Approximate values from a learned model (not calculations):

Task: estimate the ML-r²SCAN result for NaO₇P₂RbZn in P2₁/c, No. 14 (remark: without LO-TO splitting).
Answer: highest Γ-point phonon frequency 1209 cm-1